Estimates from a network trained on simulations for known or invented materials (not first-principles results):

According to ML-hybrid DFT (HSE06), Ir3Ni in No. 221 has a predicted band gap of 0.0 eV.
At the ML-DFT (r2SCAN) level, one sodium and one copper atom with their lattice sites swapped in Cu3NaO2 in No. 166 (charge: 0) shows an energy to exchange two nearby atoms of 1.0 eV.
According to ML-HSE06+SOC, the GeSn (Sn content 12.5%)/SiGe (Ge content 37.5%) heterojunction (substrate: Si(110)) (remark: this method failed a lab check) has a hole barrier from the first layer into the second of 0.9 eV.
At the ML-DFT (r2SCAN) level, Ba5Mn2Ag10Ru3 in R3m shows a bulk modulus of 53 GPa.
At the ML-r2SCAN+rVV10 level, the lead(111)–monolayer molybdenum ditelluride interface shows a unrelaxed work of separation of 0.4 J/m².
At the ML-DFT (r2SCAN) level, Li8V in No. 139 shows a plasma frequency of 3.4 eV.
According to ML-GW (G0W0 from r2SCAN), In2Ag2Te3O in No. 5 has a predicted band gap of 0.8 eV.
According to ML-DFT (r2SCAN), amorphous silicon-phosphorus-tellurium-selenium (20 at.% Si, 15 at.% P, 45 at.% Te and 20 at.% Se) (remark: a learned potential made the glass) has a static dielectric constant of 13.
At the ML-DFT (r2SCAN) level, Ag2Ni2CuAlCa5 in No. 160 shows a plasma frequency of 3.7 eV.
At the ML-hybrid DFT (HSE06) level, a Cl substitutional on O (Cl(O)) in ZnSiTeO6 in No. 163 (remark: further charges may be stable) shows a transition level above valence band (0/-1) of 3.9 eV.
According to ML-DFT (r2SCAN), a neutral Zr vacancy (V(Zr)) in TiZrRa2O6 in No. 225 (Zr-rich) has a formation energy of 15.1 eV.
According to ML-r2SCAN+rVV10 with HSE06 band edges, CuPd(110) on LiYF4(101) (scheelite structure) has an electron barrier of 4.6 eV.
According to ML-hybrid DFT (HSE06), Sr4TeSe3O16 in R3m has a predicted band gap of 4.8 eV.
According to ML-r2SCAN+rVV10 with HSE06 band edges, copper(111)/tin dioxide (101) has an electron barrier of 0.0 eV.
At the ML-DFT (r2SCAN) level, Rh6Pt2Co8Cr5La3 in No. 157 shows a predicted band gap of 0.0 eV.
According to ML-r2SCAN+rVV10 with HSE06 band edges, strontium titanate (100) on copper gallium diselenide (101) has a valence offset (film less substrate) of -1.9 eV.